Predictions of a model fitted to DFT for materials that may not exist.

## Sr2YRh4Sn3 (space group #115)
ML-r²SCAN results
reflectance (λ = 633 nm): 48.6 %

## Ba2Pd4Ag3Sn (space group P-4m2)
ML-r²SCAN results
reflectance (λ = 633 nm): 53.6 %

## ClScPd4Ge4 (space group #123)
ML-r²SCAN results
reflectance (λ = 633 nm): 54.1 %

## ZnZrSb (space group I4/mmm)
ML-r²SCAN results
reflectance (λ = 633 nm): 44.3 %

## Zr2Sc2ZnRu (space group #2)
ML-r²SCAN results
reflectance (λ = 633 nm): 54.9 %

## NbSn (space group #198)
ML-r²SCAN results
reflectance (λ = 633 nm): 49.6 %

## Mn2Cu2Pd15Pt2Au (space group #123)
ML-r²SCAN results
reflectance (λ = 633 nm): 66.7 %

## BaCoIn2 (space group #63)
ML-r²SCAN results
reflectance (λ = 633 nm): 50.4 %

## CeY2Ni2Sn2B4 (space group #38)
ML-r²SCAN results
reflectance (λ = 633 nm): 49.9 %

## Zr2Pt5Ge (space group #55)
ML-r²SCAN results
reflectance (λ = 633 nm): 54.2 %

## Y2Pd9Ca (space group #123)
ML-r²SCAN results
reflectance (λ = 633 nm): 43.5 %

## Ti4SnBiP2 (space group #164)
ML-r²SCAN results
reflectance (λ = 633 nm): 49.4 %

## Sc15Zn2FeAu18 (space group #5)
ML-r²SCAN results
reflectance (λ = 633 nm): 52.5 %

## Ba24Sr4Pt3Au14 (space group #51)
ML-r²SCAN results
reflectance (λ = 633 nm): 60.7 %

## ZrNiRuAs2 (space group #129)
ML-r²SCAN results
reflectance (λ = 633 nm): 53.9 %

## CaPd12Sn3 (space group #123)
ML-r²SCAN results
reflectance (λ = 633 nm): 64.6 %